* monoclinic Zn2O5P [C2/c], temp. 300 K: ML-r2SCAN+U κ_lat without phonon-isotope scattering 1.8 W/m·K
* MgZn9In2Te12 [R3m], at 300 K: ML-r2SCAN+rVV10 κ_lat without phonon-isotope scattering 4 W/m·K
* triclinic Sn7BaTe4S4 [P1]: ML-r2SCAN ε_elec from r2SCAN 16
* TiSb2 on In2AsP(110): ML-r2SCAN interfacial energy 0.8 J/m²
* amorphous silicon yttrium lanthanum oxynitride (Si0.66Y0.29La0.05O0.934N0.597): ML-r2SCAN (remark: a learned potential made the glass) formation energy per atom (ΔEf) -2.4 eV/atom
* P63/m Si3N4(10-10) on F-43m BP(110): ML-r2SCAN+rVV10 (remark: this method failed a lab check) W_sep 2.2 J/m²
* tetragonal Bi2O2Se (112) deposited on FeBr2 (101) [P4_2/mnm]: ML-r2SCAN+rVV10 with HSE06 band edges valence band lineup (Bi2O2Se measured from FeBr2) 0.1 eV
* orthorhombic calcium molybdenum oxide [Pbcn], point defect V_{O}^{×}, oxygen-rich environment: ML-r2SCAN+rVV10 energy of formation 4.9 eV